ML-PBEsol gives SnInSb (space group F-43m, #216) an electron-phonon resistivity at 300 K of 28.4 μΩ-cm.
ML-r²SCAN+rVV10 gives a-SiYMgBON (23 at.% Si, 6.2 at.% Y, 5.9 at.% Mg, 3.9 at.% B, 48.8 at.% O and 12.2 at.% N) (remark: a learned potential made the glass) a mass density (ρ) of 3.09 g/cc.
ML-HSE06 + spin-orbit coupling predicts that Zn0.9375Cd0.0625S0.1875Se0.8125/MgS on GaAs(001) (remark: this method failed a lab check) has a conduction band offset ΔEc (positive if lower in Zn0.9375Cd0.0625S0.1875Se0.8125) of 0.64 eV.
ML-r²SCAN+rVV10 predicts that a-Ge-Sb-Te (32 at.% Sb and 19 at.% Te, balance Ge) (remark: a learned potential made the glass) has a mass density (ρ) of 5.68 g/cc.